trigonal Ag2HfO6Sc2 (P-31m, trigonal); ML-DFT (r2SCAN); ion-clamped dielectric constant 4.58
K3LiCaCl6 (R-3c); ML-r²SCAN+rVV10; valence-band hole effective mass 5.6 m_0
monoclinic lanthanum disulphide (P21/c, monoclinic); ML-DFT (r2SCAN); valence-band hole effective mass 0.54 m_0
orthorhombic C2NbY (Ibam, orthorhombic); ML-PBEsol + SOC; ρ(300 K) 45.6 μΩ·cm
trigonal AsBi2Hf4P (P-3m1, trigonal); ML-DFT (r2SCAN); modulus of rigidity (G) 65 GPa
β-Al1.25In0.5Ga0.25O3/β-AlxIn1−xGaO3 (x = 0.75) heterojunction, pseudomorphic on β-Ga2O3(−201); an ML model of a dielectric-dependent hybrid + SOC (remark: this method failed a lab check); conduction-band offset (β-Al0.75In0.25GaO3 minus β-Al1.25In0.5Ga0.25O3) -0.11 eV
SrHfO3/KTa0.25Sb0.75O3 on PrScO3(001); an ML model of a dielectric-dependent hybrid + SOC (remark: this method failed a lab check); valence-band offset (SrHfO3 minus KTa0.25Sb0.75O3) -0.02 eV
cubic Fe4RuSi3 (Im-3m, cubic); ML-DFT (PBEsol); ρ(300 K) 18.2 μΩ·cm
MgNi2O3(O2) (P-4m2); ML-hybrid DFT (HSE06); predicted energy band gap 1.40 eV
monoclinic nickel(II) molybdate (P21/c, monoclinic); ML-r²SCAN+U; average electron effective mass 6.5 m_0
CoTi in contact with a-SiO2; ML-DFT (r2SCAN) (remark: a learned potential made the glass); rigid work of separation 2.29 J m-2
BiGaO3(001) [Pcca]/ZnSe(110) [F-43m] heterojunction; ML-r²SCAN+rVV10 with HSE06 band edges; valence-band offset (BiGaO3 minus ZnSe) -1.47 eV
amorphous As52Si14Te34; ML-DFT (r2SCAN) (remark: a learned potential made the glass); ε(0) 16.3
Yb3Ge5 on Si(110), with segregated Sn; ML-DFT (r2SCAN); areal energy density of the interface 0.71 J m-2
Fe39W14Ti7B40 glass (at.%); ML-DFT (r2SCAN) (remark: a learned potential made the glass); formation energy -0.08 eV/atom
1L BiOCl on a Cu(111) electrode; ML-r²SCAN+rVV10 with HSE06 band edges (remark: this method failed a lab check); E_c − E_F at the interface -0.25 eV
orthorhombic Na3Sr3Zn (Imm2, orthorhombic), interstitial Zn (Zn_i) diffusion, path: the easiest; ML-r²SCAN on a learned potential's paths; migration energy barrier 0.30 eV
amorphous Si0.61B0.39O1.02N0.52; ML-r²SCAN+rVV10 (remark: a learned potential made the glass); Young's modulus 90 GPa
orthorhombic FLa4SeY (Cmcm, orthorhombic); ML-r²SCAN+rVV10; ΔE_f -1.36 eV/atom
monoclinic BaCuNiO6Tm2 (P21, monoclinic); ML-r²SCAN+U; ΔE_f -2.76 eV/atom
SrPdCuGa (Pm-3m); ML-DFT (r2SCAN); modulus of rigidity (G) 22.0 GPa
amorphous Ga18Ge19Se51S12 (at.%); ML-r²SCAN+D3 (remark: a learned potential made the glass); predicted band gap (tail states excluded) 1.81 eV
orthorhombic AlNO4Ti2 (Cmcm, orthorhombic); ML-TASK; predicted energy band gap 2.80 eV
BeGeN2 (Pna21), N vacancy; ML-hybrid DFT (HSE06) (remark: further charges may be stable); acceptor ionization energy (-1/0) 3.75 eV